Estimates for ideal, clean interfaces

{"formula": "Na3P(0001) with a Ti5Si3(0001) overlayer", "xc": "surrogate r2SCAN+rVV10", "remark": "this method failed a lab check: work of separation", "separation work [J m-2]": 1.34}
{"formula": "P63/m Nb3Se4(10-10) on Pm-3m Sr3SnO(100)", "xc": "surrogate r2SCAN+rVV10", "separation work [J m-2]": 1.32}
{"formula": "Zr(0001) with an YPd3(111) overlayer", "xc": "surrogate r2SCAN+rVV10", "separation work [J m-2]": 3.64}
{"formula": "NbAs(101) with a Rh(111) overlayer", "xc": "surrogate r2SCAN+rVV10", "separation work [J m-2]": 4.07}
{"formula": "VP(10-10) with a TiB2(10-11) overlayer", "xc": "surrogate r2SCAN+rVV10", "separation work [J m-2]": 2.8}
{"formula": "TaP(103) with a TaSb2(001) overlayer", "xc": "surrogate r2SCAN+rVV10", "separation work [J m-2]": 2.73}
{"formula": "RbN3(100) with a TiSi(001) overlayer", "xc": "surrogate r2SCAN+rVV10", "remark": "this method failed a lab check: work of separation", "separation work [J m-2]": 1.14}
{"formula": "VN(100) with a Cu3Sn(001) overlayer", "xc": "surrogate r2SCAN+rVV10", "separation work [J m-2]": 1.08}
{"formula": "Bi(0001) with a LuMg(111) overlayer", "xc": "surrogate r2SCAN+rVV10", "separation work [J m-2]": 2.05}
{"formula": "Cmcm Pd3Te2(010) on P6222 NbSi2(10-10)", "xc": "surrogate r2SCAN+rVV10", "separation work [J m-2]": 2.97}
{"formula": "I4/mcm Ta2B(001) on Pnma Sb2Se3(100)", "xc": "surrogate r2SCAN+rVV10", "remark": "this method failed a lab check: work of separation", "separation work [J m-2]": 2.58}
{"formula": "Au(111) with a Tl(10-10) overlayer", "xc": "surrogate r2SCAN+rVV10", "separation work [J m-2]": 1.51}
{"formula": "Pnma PdGe(111) on P63/mmc Pm(0001)", "xc": "surrogate r2SCAN+rVV10", "separation work [J m-2]": 3.16}
{"formula": "P63/mmc WB2(0001) on P6/mmm ScB2(10-11)", "xc": "surrogate r2SCAN+rVV10", "separation work [J m-2]": 4.32}
{"formula": "ZrAl3(001) with a FeB(210) overlayer", "xc": "surrogate r2SCAN+rVV10", "separation work [J m-2]": 3.44}
{"formula": "SrMg(100) with a LuPd(111) overlayer", "xc": "surrogate r2SCAN+rVV10", "separation work [J m-2]": 2.37}